Predictions of a model fitted to DFT (not first-principles results).

Task: estimate the ML-hybrid DFT (HSE06) result for NH4AgWSe4 (space group I-4).
Answer: estimated smallest direct band-gap energy Eg,dir 2.2 eV

Q: What does ML-r2SCANh give for Cu11Ni7I2O15 (space group #25)?
A: The estimated smallest direct band-gap energy Eg,dir is 1.1 eV.

Q: What does ML-hybrid DFT (HSE06) give for Sr2TmTaO6 (space group Fm-3m) (remark: 4f levels left out)?
A: The estimated smallest direct band-gap energy Eg,dir is 5.2 eV.

Q: What does ML-hybrid DFT (HSE06) give for Sr2GaAsPo5 (space group #36)?
A: The estimated smallest direct band-gap energy Eg,dir is 0.6 eV.